| crystal | symmetry | system | functional | remark | transition level above valence band (+1/0) [eV] |
|---|---|---|---|---|---|
| Li4UO5 | I4/m, No. 87 | H in an interstitial position | ML-HSE06 | further charges may be stable | 2.52 |